Predictions of a model fitted to DFT for materials that may not exist (not first-principles results).

RbGaGeSb2O7 [P31c] was studied in ML-DFT (r2SCAN), where its electron effective mass along the c axis equals 2.11 m0. Within ML-r²SCAN+rVV10, ZnCuAgGeSe4 [I-4, tetragonal] (absolute temperature 300 K) is found to have a median lifetime of heat-carrying phonons of 22.1 ps. Sc2TaNi4Ge2Si2 [Immm] was studied in ML-DFT (r2SCAN), where its E_form (SOC) equals -0.73 eV atom⁻¹. Cs2NiBr4 [P1] was studied in ML-hybrid DFT (HSE06), where its birefringence Δn equals 0.051.